# Output of a DFT surrogate for known or invented materials (not calculations)

compound & symmetry & theory & bulk modulus K [GPa] \\
\hline
GdMg4Al15 & R-3m & ML-r2SCAN meta-GGA & 74 \\
Al2SeO6 & P-31m & ML-r2SCAN meta-GGA & 250 \\